# Surrogate-model predictions for real and hypothetical materials (not first-principles results)

When NiCu7Lu9O21 [I2_12_12_1] is calculated with ML-r²SCAN+U, the effective mass of electrons is 3.4 m₀.
When glassy tantalum titanium silicon oxide (Ti/(Ta+Ti+Si) = 0.18, Si/(Ta+Ti+Si) = 0.09) is calculated with ML-r2SCAN (remark: a learned potential made the glass), the static relative permittivity is 18.0.
When the PdGa/Ge (001) interface is calculated with ML-r2SCAN, the interfacial energy σ is 0.90 J/m^2.
We ran ML-r²SCAN with hybrid band edges on an amorphous Sm0.7B0.3O1.5/monolayer MoS2 stack (remark: a learned potential made the glass; this method failed a lab check; 4f levels left out) and found that its CBO (Sm0.7B0.3O1.5 minus MoS2) is 3.48 eV.